Estimates, from a fitted model

Columns: ML-estimated elastic constant C12 [GPa]; ML-estimated enthalpy of formation [eV/atom]; ML-estimated shear modulus [GPa]; ML-estimated mean atomic volume [Å³ per atom]; ML-estimated thermal conductivity [W/(m K)]
VGaS$_4$ 9.2, -0.80, 15.1, 22, 2.93
MgCu 58, -0.10, 31.8, 15.5, 195
Pd$_{0.92}$Al$_{0.08}$Te 75, -0.44, 23.5, 21, 11.0
Fe$_{0.51}$Ni$_{0.49}$ 108, -0.06, 78, 11.4, 145
Mn$_2$Cl$_2$O$_7$ 18.2, -0.75, 14.5, 15.2, 3.02
PtCoNi 160, -0.11, 81, 12.5, 67
Na$_2$HfTeO$_6$ 78, -2.33, 89, 11.9, 3.46
RhPS$_4$ 27.7, -0.43, 19.4, 21, 8.9